Machine-learning estimates, not calculations

compound & theory & remark & ideal work of separation [J/m2] \\
\hline
Pm-3n Nb3Pt(110) on P63/mmc Zn(0001) & ML-predicted r2SCAN+rVV10 & - & 3.37 \\
P63/mmc Cr2AlC(0001) on Pnma LaInO3(110) & ML-predicted r2SCAN+rVV10 & this method failed a lab check: work of separation & 2.95 \\
SnO$_{2}$(101) on a Li$_{2}$CN$_{2}$(101) substrate & ML-predicted r2SCAN+rVV10 & - & 1.15 \\
R-3m MoB2(10-14) on P63mc MoN(10-11) & ML-predicted r2SCAN+rVV10 & - & 3.84 \\
Ti$_{2}$InN(0001) on an orthorhombic CsPbBr$_{3}$(010) substrate & ML-predicted r2SCAN+rVV10 & this method failed a lab check: work of separation & 2.11 \\
AgScO$_{2}$(11$\bar{2}$0) on a Rb$_{2}$PtS$_{2}$(011) substrate & ML-predicted r2SCAN+rVV10 & - & 0.56 \\
PtCoO$_{2}$(0001) on a Ti(10$\bar{1}$1) substrate & ML-predicted r2SCAN+rVV10 & - & 7.98 \\
YZn(110) on a BaSiF$_{6}$(10$\bar{1}$0) substrate & ML-predicted r2SCAN+rVV10 & this method failed a lab check: work of separation & 0.53 \\
Im-3m Ir3Ge7(110) on Fd-3m TiW(110) [bcc (110)] & ML-predicted r2SCAN+rVV10 & - & 3.91 \\
film of CuAu(101) on molybdenum disilicide-structured MoSi$_{2}$(101) & ML-predicted r2SCAN+rVV10 & this method has passed no lab check, and failed one on pairs that react & 2.94 \\
C2/m TiO(20-1) on Pm-3m SrZrO3(100) & ML-predicted r2SCAN+rVV10 & this method failed a lab check: work of separation & 2.32 \\
Co$_{2}$B(110) on a TiSi$_{2}$(010) (Cmcm) substrate & ML-predicted r2SCAN+rVV10 & - & 4.89 \\
Os(0001) on a monoclinic MoTe$_{2}$(001) substrate & ML-predicted r2SCAN+rVV10 & - & 1.59 \\
hexagonal Co(10$\bar{1}$0) on an YGe(001) substrate & ML-predicted r2SCAN+rVV10 & - & 2.95 \\
PtGe(101) on a Bi$_{3}$Se$_{4}$(0001) substrate & ML-predicted r2SCAN+rVV10 & - & 0.79 \\
Ni(111) on a Pd$_{16}$S$_{7}$(110) substrate & ML-predicted r2SCAN+rVV10 & - & 3.11 \\
NiSb$_{2}$(010) on an Y$_{2}$C(10$\bar{1}$4) substrate & ML-predicted r2SCAN+rVV10 & - & 2.14 \\
ScSi(111) on a cubic TaN(100) substrate & ML-predicted r2SCAN+rVV10 & - & 2.32 \\
Ti$_{2}$InN(0001) on a Hf$_{2}$Ge(112) substrate & ML-predicted r2SCAN+rVV10 & - & 4.1 \\
film of CoAl(110) on Ta-terminated CuAl2-structured Ta$_{2}$B(001) & ML-predicted r2SCAN+rVV10 & this method has passed no lab check, and failed one on pairs that react & 4.45 \\
Bi$_{2}$Ir$_{2}$O$_{7}$(100) on an YNbO$_{4}$(010) substrate & ML-predicted r2SCAN+rVV10 & this method failed a lab check: work of separation & 0.92 \\
ZnSe(100) on a NaLuS$_{2}$(10$\bar{1}$4) substrate & ML-predicted r2SCAN+rVV10 & - & 0.88 \\
Au$_{2}$O$_{3}$(110) on a RbF(100) substrate & ML-predicted r2SCAN+rVV10 & - & 0.99 \\
Ta(110) on a Co$_{2}$FeSi(100) substrate & ML-predicted r2SCAN+rVV10 & - & 5.25 \\
MoSi$_{2}$(101) on a HoS(100) substrate & ML-predicted r2SCAN+rVV10 & - & 1.69 \\
Mg$_{2}$NF(001) on a LaAsTe(001) substrate & ML-predicted r2SCAN+rVV10 & - & 0.95 \\
Pm-3m LaPb3(100) on P63/mmc Ru(10-11) & ML-predicted r2SCAN+rVV10 & - & 3.03 \\
K$_{3}$Bi(0001) on a ZnRh$_{2}$O$_{4}$(111) substrate & ML-predicted r2SCAN+rVV10 & - & 1.9 \\
SmRh(110) on a FeNi$_{3}$(111) substrate & ML-predicted r2SCAN+rVV10 & - & 3.29 \\
LaRu$_{2}$(100) on a FePt(100) substrate & ML-predicted r2SCAN+rVV10 & - & 3.86 \\
P-3m1 HfTe2(0001) on R-3m NaYS2(10-11) & ML-predicted r2SCAN+rVV10 & this method failed a lab check: work of separation & 0.26 \\
Im-3m W(110) on P21/c Ba3As14(011) & ML-predicted r2SCAN+rVV10 & this method failed a lab check: work of separation & 1.9 \\